Source of all values: a machine-learned model estimating the named method's output, not calculations or measurements. Some random noise has been added.

ML-HSE06 | a pair of adjacent defects in SiGe comprising a vacancy on the Ge sublattice and F at an interstitial site | pair binding energy (neutral charge states, negative if unbound) | 1.9 eV
Applied to an extra W atom between lattice sites immediately neighbouring a single Ru atom replacing Ge in germanium, ML-HSE06 gives the pairing energy (isolated neutral defects minus neutral pair, positive if bound) as about 1.6 eV.
System: a single Sc atom replacing Si paired with Ag at a site normally held by Si at nearest-neighbour distance in silicon; functional: ML-HSE06; association energy (energy released on pairing, with all species neutral): 1.46 eV.
Method: ML-HSE06; property: defect binding energy (pair and separate parts all uncharged, positive means bound); structure: the nearest-neighbour pair of one Ba atom in place of a host Ge atom and Au at an interstitial site in SiGe; value: about 2.5 eV.
Based on ML-HSE06, the neutral-pair binding energy (positive when the pair is more stable than its separate neutral parts) for the first-neighbour pair formed by Re on a host lattice site and Ni occupying one Si site in Si is estimated at 0.76 eV.
Method: ML-HSE06; property: total binding energy (neutral cluster relative to all its separate neutral parts, positive if bound); structure: the vacancy-centred BiIn3V cluster in silicon; value: 6.69 eV.
When a pair of adjacent defects in SiGe, ordered as zinc blende (the real alloy is random) comprising Sc substituting for Ge and Be at a site normally held by Ge is treated with ML-HSE06, the complex binding energy (sum of the two neutral formation energies minus that of the neutral pair) is 0.59 eV.
Property: binding energy (cost of moving the two defects far apart, all species neutral); system: Si with Bi on the Si sublattice sitting right next to the Br_Si substitutional defect; ML-HSE06 value: 1.28 eV.
What does ML-HSE06 give for the binding energy of the added interstitial of an interstitial Ti atom held at a vacancy with three As on neighbouring lattice sites in Ge (Fd-3m) (remark: all defects neutral)? 2.7 eV.
The value we adopt for the ML-HSE06 pair binding energy (neutral charge states, negative if unbound) of SiGe, ordered as zinc blende (the real alloy is random) with Be on the Ge sublattice sitting right next to the Sn-on-Ge substitution is about 0.70 eV.
ML-HSE06 puts the pair binding strength (energy by which the neutral pair lies below its separate neutral constituents) for the nearest-neighbour configuration of Mn substituting for Si and substitutional Cd on the Si site in Si (Fd-3m) at about 0.43 eV.
Turning to the 1NN complex of Re substituting for Ge with an extra Al atom between lattice sites in SiGe, ordered as zinc blende (the real alloy is random), the ML-HSE06 pair binding energy (energy of the isolated neutral defects minus that of the neutral pair) amounts to about 2.5 eV.
We consider a complex of one vacancy and three Al and one Te on adjoining lattice sites in Si, for which the ML-HSE06 total binding energy (energy released on assembling the neutral cluster from isolated neutral defects) is 6.0 eV.
The ML-HSE06 prediction for the defect binding energy (pair and separate parts all uncharged, positive means bound) of substitutional Re on the Si site immediately neighbouring the C_i defect in SiGe (F-43m) is about 2.4 eV.
The short answer is that the ML-HSE06 incremental interstitial binding energy for the Au interstitial held at the vacancy-dopant cluster As3V in Ge (remark: all defects neutral) is 3.60 eV.
In the ML-HSE06 description of interstitial Ti and one Te atom in place of a host Si atom side by side in Si, the binding energy (cost of moving the two defects far apart, all species neutral) is 0.5 eV.
